# Approximate values from a learned model for real and hypothetical materials (not calculations)

- TlSrBiPuO6 in P4/nmm, (001) surface: ML-r2SCAN+rVV10 E$_{vac}$ − E$_{VBM}$ 4.73 eV
- film of crystalline V$_3$ZnN$_4$ on a-SiO$_2$: ML-DFT-r2SCAN (remark: a learned potential made the glass) work of separation W$_{sep}$ without relaxation 0.58 J m-2
- La3SnGe2Pt6 in P-6m2: ML-PBEsol + SOC ρ(300 K) 57 micro-ohm cm
- TcCoGe2 in P21: ML-DFT-r2SCAN E$_{form}$ -0.05 eV per atom
- Cd$_{0.375}$Mg$_{0.625}$S$_{0.0625}$Te$_{0.9375}$/Zn$_{0.1875}$Hg$_{0.8125}$Se heterojunction (substrate: InSb(001)): ML-HSE06 + SOC (remark: this method failed a lab check) valence band lineup (first layer measured from the second layer) -0.44 eV
- monoclinic CrMoF$_7$(1 0 0) in P2$_1$/c, No. 14, from the bulk band edges: ML-r2SCAN+U E$_{vac}$ − E$_{VBM}$ 7.87 eV
- orthorhombic Nb$_2$Cu$_2$B(0 1 0) in Cmcm, No. 63: ML-BEEF-vdW, on RPBE's structures O adsorption energy (BEEF-vdW) -1.37 eV
- Mn3In on amorphous Al2O3: ML-DFT-r2SCAN (remark: a learned potential made the glass; this method failed a lab check) EWF 4.23 eV
- tetragonal YCu$_2$InTe$_4$ in I$\bar{4}$, No. 82, neutral Cu vacancy (V$_{Cu}$), Cu-rich: ML-r2SCAN+rVV10 formation enthalpy 0.13 eV
- orthorhombic Pb$_3$P(0 1 0) in Cmcm, No. 63: ML-DFT-PBEsol γ$_{surf}$ 0.30 J m-2
- triclinic Ga$_7$SbSi$_8$O$_{28}$ in P1, No. 1: ML-DFT-r2SCAN electron band mass 1.13 m₀
- Rb2PtF6 in P-3m1: ML-DFT-r2SCAN static dielectric constant 5.44
- cubic Cs$_4$VGaBiSe$_7$ in P$\bar{4}$3n, No. 218, vanadium antisite on the Se site: ML-DD-RSH-CAM (remark: further charges may be stable) (+1/0) level relative to the valence band maximum 1.46 eV
- O-terminated diamond (111) contacted by NiB: ML-r2SCAN with HSE06 band edges (remark: this method failed a lab check) n-type barrier height 3.24 eV
- body-centered cubic Nb (110)/defect chalcopyrite ZnAl$_2$Te$_4$ (100) interface: ML-r2SCAN+rVV10 with HSE06 band edges (remark: this method failed a lab check) n-type barrier height 1.44 eV
- orthorhombic Sc$_2$PtSi in Pmm2, No. 25: ML-r2SCAN, quasi-harmonic to first order mean linear thermal expansion coefficient at 300 K from r2SCAN 10.7 ×10⁻⁶ K⁻¹